Machine-learning estimates for materials that may not exist (not calculations).

formula; space group; method; remark; result
Sr0.61B0.22Al0.11Zr0.06O1.23 glass; -; ML-r2SCAN with HSE06's shift; "a learned potential made the glass; this method failed a lab check"; estimated Tauc band gap 5.04 eV
aluminum zirconium boron oxynitride glass (Al0.76Zr0.14B0.1O0.869N0.468); -; ML-r2SCAN+rVV10; a learned potential made the glass; dens. 3.46 g/cc
bismuth iridate (100)/barium triselenide (100); -; ML-r2SCAN+rVV10 with HSE06 band edges; this method failed a lab check; electron Schottky barrier 0.88 eV
Be2Th; P-6m2, hexagonal; ML-r2SCAN, from the Fermi surface; -; average plasma frequency ωp 4.39 eV